Task: estimate the ML-HSE06 + spin-orbit coupling result for the In₀.₆₂₅Al₀.₁₂₅Ga₀.₂₅Sb/In₀.₆₈₇₅Al₀.₁₂₅Ga₀.₁₈₇₅Sb interface on a (001) In₀.₁₂₅Al₀.₈₇₅Sb substrate (remark: this method failed a lab check).
Answer: hole barrier from the first layer into the second -0.02 eV

Task: estimate the ML-HSE06 + spin-orbit coupling result for In0.125Al0.0625Ga0.8125As/MgS0.25Te0.75 on GaSb(001) (remark: this method failed a lab check).
Answer: hole barrier from the first layer into the second 0.99 eV

Q: What does ML-HSE06 + spin-orbit coupling give for the In₀.₆₈₇₅Ga₀.₃₁₂₅As₀.₄₃₇₅Sb₀.₅₆₂₅/InAlSb (In fraction 0.25) interface on a (001) InAs substrate (remark: this method failed a lab check)?
A: The hole barrier from the first layer into the second is 0.08 eV.

Task: estimate the ML-HSE06 + spin-orbit coupling result for In0.9375Ga0.0625As0.1875P0.8125/In0.4375Al0.5625As on InP(110) (remark: this method failed a lab check).
Answer: hole barrier from the first layer into the second -0.05 eV